Machine-learning estimates, not calculations

estimated HSE06 predicts that a magnesium–beryllium defect pair (Mg_{Hf}–Be_{Hf}) in monoclinic HfO2 (P2_1/c) (remark: shallow levels aren't counted) has a charge-state transition level (+/0) under the CBM of 5.13 eV.